# Estimates from a network trained on simulations for real and hypothetical materials (not calculations)

Task: estimate the ML-r2SCAN+rVV10 result for Y5SbS5 (C2/m).
Answer: shear elastic modulus 45.0 GPa

Q: What does ML-r2SCAN+U give for Mn3Ga3GeSbO12 (R3)?
A: The K0 is 184 GPa.

Task: estimate the ML-HSE06 result for Ta2S3(SZn)4·5H2O (#5).
Answer: predicted band gap Eg 3.59 eV

Q: What does ML-HSE06 give for Li11AgTe6O24 (P1)?
A: The predicted band gap Eg is 2.72 eV.